None of the values below was calculated or measured; each is a machine-learned estimate of what the named method would yield. Some random noise has been added.

As for an interstitial Pd atom and the V_N defect on neighbouring sites in β-Si3N4 (remark: all defects neutral), the pair binding energy with surrogate HSE06 comes out at 4.5 eV.
We consider Ag on the Ti sublattice adjacent to a vacant O site in tetragonal SrTiO3, for which the surrogate HSE06 pair dissociation energy (energy needed to split the neutral pair into isolated neutral defects) is 4.8 eV.
What does surrogate HSE06 give for the pair dissociation energy (energy needed to split the neutral pair into isolated neutral defects) of interstitial Cr in the first coordination shell of Nb at an interstitial site in SiO2? 3.2 eV.
For the defect-pair binding energy (all species neutral, positive for attraction) of the first-neighbour pair formed by Mo at an interstitial site and one Zn atom in an interstitial position in BeO (P63mc), surrogate HSE06 yields -0.22 eV.
The surrogate HSE06 binding energy (cost of moving the two defects far apart, all species neutral) for vanadium at a site normally held by Cu as a nearest neighbour of a single Au interstitial in cuprite Cu2O is 2.4 eV.
The surrogate HSE06 prediction for the pairing energy (isolated neutral defects minus neutral pair, positive if bound) of a defect pair in Al2O3 (C2/m) with an empty Al lattice site next to Li substituting for Al is 2.2 eV.
Entry for one C atom in place of a host La atom immediately neighbouring a vacant O site in La2O3 (remark: all defects neutral): surrogate HSE06 pairwise binding energy = 0.7 eV.
With the surrogate HSE06 functional, the neutral-pair binding energy for a single Ba atom replacing Ga next to one As atom in place of a host Sb atom in zinc-blende GaSb works out to about 0.8 eV.
The surrogate HSE06 number for the pair stabilization energy (energy saved by combining two neutral defects into a neutral complex) of a complex of a single B interstitial and an interstitial B atom at nearest-neighbour separation in CeO2 is about 0.2 eV.
The surrogate HSE06 value of the neutral-pair binding energy for a pair of adjacent defects in zircon, ZrSiO4 comprising Mo at a site normally held by Zr and the O vacancy is 3.3 eV.
At the surrogate HSE06 level, the neutral-state binding energy for the Ca_Ga substitutional defect immediately neighbouring Li occupying one Zn site in crystalline InGaZnO4, with Ga and Zn ordered in rows is 0.0 eV.
